Learned estimates of DFT results for known or invented materials:

| Compound | Symmetry | Method | Bare Drude plasma energy [eV] |
|---|---|---|---|
| Y3Au4 | I4/mmm | ML-r²SCAN | 3.93 |
| RhRuTi4 | Cmmm | ML-r²SCAN | 3.89 |
| As4 Fe4 Y3 | No. 71 | ML-r²SCAN | 1.98 |
| Ir4 Sb16 Y3 | No. 139 | ML-r²SCAN | 2.38 |
| Tb4Ti8V3Fe8Si11 | Pmm2 | ML-r²SCAN | 1.73 |
| HfPdAg | Pnma | ML-r²SCAN | 3.99 |
| Au2 Ni1 Te2 | No. 72 | ML-r²SCAN | 3.29 |
| As4 Co1 Hg2 | No. 165 | ML-r²SCAN | 3.75 |
| Bi1 Sc6 Se3 Y2 | No. 12 | ML-r²SCAN | 2.01 |
| Ni1 Pt1 Sb1 | No. 198 | ML-r²SCAN | 3.82 |
| Al1 Mg2 Zn1 | No. 123 | ML-r²SCAN | 9.54 |
| Au3 Ga4 Nb2 Sn1 | No. 115 | ML-r²SCAN | 3.43 |
| Au3 Nb12 Rh1 | No. 47 | ML-r²SCAN | 2.58 |
| Mg4Ag2Cr | R-3m | ML-r²SCAN | 5.29 |
| Ba2 Pt4 Sb3 Sn1 | No. 115 | ML-r²SCAN | 4.27 |
| Ga3 Ir4 La1 Ni3 Pd1 | No. 1 | ML-r²SCAN | 2.79 |
| Au9 Ge1 Sc2 | No. 166 | ML-r²SCAN | 4.14 |
| CaAg2Sn | Fm-3m | ML-r²SCAN | 4.66 |
| Ca2 Ga1 Si1 | No. 11 | ML-r²SCAN | 2.59 |
| Hf1 Zn2 Zr9 | No. 123 | ML-r²SCAN | 2.89 |
| Fe1 Ir1 Rh2 | No. 123 | ML-r²SCAN | 5.13 |
| Cd1 Cu4 Mg1 | No. 216 | ML-r²SCAN | 7.40 |
| Ga1 Ge4 Rh3 Y2 | No. 115 | ML-r²SCAN | 4.52 |
| MgNiCaZn | I-4m2 | ML-r²SCAN | 4.96 |
| MnCu2Zn | Fm-3m | ML-r²SCAN | 7.72 |
| Ge6 Rh7 Zr4 | No. 138 | ML-r²SCAN | 2.30 |
| Al21In6Cu7Bi14BAs21 | I4/mmm | ML-r²SCAN | 3.04 |
| Au1 Cu3 Mg1 Pd3 | No. 79 | ML-r²SCAN | 5.64 |
| Al3 Au1 Gd2 Ni4 | No. 115 | ML-r²SCAN | 4.34 |
| Au4 Fe1 Mg1 Pd2 | No. 186 | ML-r²SCAN | 4.81 |
| Ba2 Ga4 Ir1 Rh3 | No. 115 | ML-r²SCAN | 3.30 |
| SrPtGaGe2 | I-4m2 | ML-r²SCAN | 4.34 |